## Ra5Ru2O9Cl2 in P63/mmc, at 300 K
ML-r²SCAN results
isotopically pure lattice thermal conductivity: 1.1 W/(m K)

## MoInPbKO6 in R3
ML-r²SCAN results
mean lattice thermal conductivity with one isotope of each element at 300 K by the Boltzmann equation in r2SCAN: 1.8 W/(m K)

## Ba3Cu6GePb2S12 in I222, at 300 kelvin
ML-r²SCAN results
isotopically pure lattice thermal conductivity: 0.6 W/(m K)

## Na2BrCl in R-3m, at 300 kelvin
ML-r²SCAN results
isotopically pure lattice thermal conductivity: 1.7 W/(m K)